formula	space group	method	remark	result
Ba7O6	I4/mmm	ML-r2SCANh	-	predicted E$_{g}$ 0.00 eV
triclinic SrCaLaSbO$_{6}$	P$\bar{1}$	ML-r²SCAN	-	E$_{form}$ -2.89 eV atom⁻¹
tetragonal Cu$_{2}$ThO$_{4}$	P4$_{2}$/nnm	ML-r2SCAN+U	-	hole effective mass 2.51 mₑ
Si0.59375Ge0.40625/Ge0.90625Sn0.09375 on Ge(001)	-	ML-HSE06 + SOC	this method failed a lab check	valence band offset E$_{v}$(Si$_{0.59375}$Ge$_{0.40625}$) − E$_{v}$(Ge$_{0.90625}$Sn$_{0.09375}$) -0.54 eV